Machine-learning estimates, not calculations

1. HfO2 in Pca21, Be_i defect paired with Cu at an interstitial site at nearest-neighbour distance: surrogate HSE06 (remark: shallow levels aren't counted) charge transition level (+3/+1) below the conduction band minimum 2 eV